| crystal | space group | functional | resistivity times mean free path along best axis [×10⁻¹⁶ Ω m²] |
|---|---|---|---|
| Sc4RuPd | P4/mmm | ML-r2SCAN+rVV10 | 17 |
| Sr8MgCu2 | C2/m | ML-r2SCAN | 31 |
| LaYLiMg | Amm2 | ML-r2SCAN | 21 |
| Mg7AlZn7Sb15Pd33 | Imm2 | ML-r2SCAN | 15 |
| BaCuSnSb | Cmcm | ML-r2SCAN+rVV10 | 17 |
| Cr8Rh | I4/mmm | ML-r2SCAN | 18 |
| Rh2PdZn3 | R-3m | ML-r2SCAN | 11 |
| Sc6SnSb2Hf3 | C2/m | ML-r2SCAN | 21 |
| Zr3Hf | Pmm2 | ML-r2SCAN | 13 |
| Ba2La2Ti3Mn3Mo2 | C2/m | ML-r2SCAN | 20 |
| O6Ir2Au | P-3m1 | ML-r2SCAN | 18 |
| Na4Np3NbN8 | R-3m | ML-r2SCAN | 93 |
| Na3Sr18Mg7N4 | I4/mmm | ML-r2SCAN | 35 |
| Tb2ZnSr2 | C2/m | ML-r2SCAN | 28 |
| Y3Ir2Cu2Ge4 | Immm | ML-r2SCAN | 16 |
| ScPdAuAl2 | P4/nmm | ML-r2SCAN | 10 |
| Zr5PtZn4 | P4/mmm | ML-r2SCAN | 20 |
| Y6C2Se2Te | C2/m | ML-r2SCAN | 27 |
| Y3RhSn3 | C2/m | ML-r2SCAN | 22 |
| CaMnO | Pma2 | ML-r2SCAN | 51 |
| ScCrFe2Ir2Ru2 | Pc | ML-r2SCAN | 14 |
| Ta7Cu4C4 | Immm | ML-r2SCAN | 15 |
| Sc4GaSeS2 | P2/m | ML-r2SCAN | 17 |
| Sr6AgSi2 | Immm | ML-r2SCAN | 45 |